Estimated by a model fitted to DFT

## HfO2 (Pca21), Mo on the Hf sublattice with a single H interstitial as its nearest neighbour
surrogate HSE06 results
remark: shallow levels aren't counted
E(-1/-2) − E_VBM: 4.66 eV